orthorhombic tungsten germanide (WGe) (Cmcm), (001) surface by ML-r2SCAN+rVV10 -> E_vac − EF 4.6 eV
Ti2Al2Ni9W7 (I4/mmm) by ML-r2SCAN -> modulus of elasticity in shear 109 GPa
tetragonal Hf2AuIn2 intermetallic (I4/mmm) by ML-r2SCAN+D4 -> modulus of elasticity in shear 43 GPa
monoclinic tantalum(V) nitride (Ta3N5) (C2/c), (100) surface by ML-r2SCAN -> valence band maximum below the vacuum level 5.7 eV
Ca2CuWO6 (P-1), (01-1) surface by ML-r2SCAN -> E_surf 1.0 J/m2
Pt3Mg2B4 (Imm2), (031) surface by ML-r2SCAN -> E_surf 1.4 J/m2
tetragonal silver magnesium indium selenide (AgMg2InSe4) (I-42m), Fe dopant on a Mg site by ML-HSE06 (remark: further charges may be stable) -> trap level Et − Ev (1+/0) 0.4 eV
Li2SiSe3 (P21/c) by ML-r2SCAN (remark: without LO-TO splitting) -> highest optical phonon frequency at Γ 502 1/cm
CrTeS3 (R-3) by ML-HSE06 -> ε∞ 11
rhombohedral RbLaSe2 (10-14)/hexagonal AlN (11-20) by ML-r2SCAN+rVV10 (remark: this method failed a lab check) -> work of separation 0.8 J/m2
NaLa4Si3B7O27 (Cmcm) by ML-r2SCAN -> ε∞ 3.1
VH2 on AlN(000-1) by ML-r2SCAN -> γ_int 1.6 J/m2
tetragonal Ge2N39Pb6Zn13 (P4/mmm), (111) surface by ML-r2SCAN -> E_vac − EF 4.8 eV
WSi2N4 monolayer/Rh (110) by ML-r2SCAN+rVV10 -> unrelaxed work of adhesion 0.8 J/m2
CdZnSe2 (I-42d), Sm on Cd's site, in the growth that favours it most by ML-r2SCAN+rVV10 with HSE06 band edges (remark: further charges may be stable) -> defect formation energy at mid-gap 0.9 eV
In0.75Ga0.25As0.5P0.5/In0.1875Al0.6875Ga0.125As heterostructure on a (001) InP substrate by ML-HSE06 with spin–orbit coupling (remark: this method failed a lab check) -> conduction band discontinuity ΔEc (positive if higher in In0.1875Al0.6875Ga0.125As) 0.7 eV
Re3B/ZnSe (001) by ML-r2SCAN with HSE06 band edges (remark: this method failed a lab check) -> φBn 1.4 eV
triclinic strontium titanium fluoride (SrTi2F11) (P-1) by ML-r2SCAN -> static dielectric constant ε0 11
amorphous Hf49Zn43Ga8 oxide by ML-r2SCAN+rVV10 (remark: a learned potential made the glass) -> formation energy relative to the pure elements -2.8 eV per atom
orthorhombic sodium rhodanide (NaSCN) (Pnma) by ML-r2SCAN, without spin-orbit coupling, over all directions -> electron effective mass m* 1.6 m0
Lu3Ge4 (Cmcm), (001) surface by ML-r2SCAN -> E_vac − EF 3.9 eV
monoclinic lithium strontium iridium oxide (LiSr3IrO6) (C2/c) by ML-r2SCAN -> electron effective mass m* 10 m0
α-ZnAl2S4 (111)/trirutile ZnSb2O6 (100) by ML-r2SCAN+rVV10 (remark: this method failed a lab check) -> work of separation 1.2 J/m2
Pd solute in Al at 400 K by ML-r2SCAN -> ΔG_seg at grain boundaries -0.4 eV